Q: What does ML-r2SCAN+rVV10 give for the Os (0001)/B-terminated AlB<sub>2</sub> (10−14) (aluminium diboride structure) interface (remark: this method failed a lab check)?
A: The reversible work per unit area to separate the interface into two free surfaces is 4.03 J/m².